Neural-network predictions for possibly hypothetical materials (not first-principles results).

[ML-r²SCAN+rVV10 with HSE06 band edges] normal spinel MgIn2S4(100)/hexagonal WSe2(0001) junction: valence offset (film less substrate) = -2.2 eV
[ML-DFT-r2SCAN] Co16Si2Y6O37 (C2/m, no. 12): mean electron mass = 3 electron masses
[ML-DFT-r2SCAN] SrBa3NaSiS4 (I-4, no. 82), (3 1 2) surface plane: ionization potential = 3.1 eV
[ML-r²SCAN+U and HSE06] Cr3AgO8 (C2/m, no. 12): static permittivity = 9
[ML-r²SCAN+rVV10] CaTiO3(100) covered by Au(001) (remark: this method failed a lab check): work of separation = 0.8 J/m²
[ML-DFT-r2SCAN] Fe7MnHfY2Ge6 (P3m1, no. 156): bulk modulus = 111 GPa
[ML-r²SCAN+U] ZnAsO5P (C2/c, no. 15): hole mass = 1.9 m_e
[ML-DFT-PBEsol] VTiHfPN4 (R3, no. 146): shear modulus = 112 GPa
[ML-r²SCAN+rVV10 with HSE06 band edges] I41md NbAs(001) on R-3m RbLuO2(10-14) (remark: this method failed a lab check): electron barrier = 0.9 eV
[ML-DFT-r2SCAN] YGe on CdS(10-10): interface energy = -1.5 J/m²
[ML-DFT-HSE06] Mg4BaTe4S (P213, no. 198): energy of formation = -1.3 eV per atom
[ML-r²SCAN+rVV10 with HSE06 band edges] SnAg2BaSeO3 (P1, no. 1), V_Se, in the growth that favours it most (remark: further charges may be stable): formation energy with Fermi level in mid gap = 1.4 eV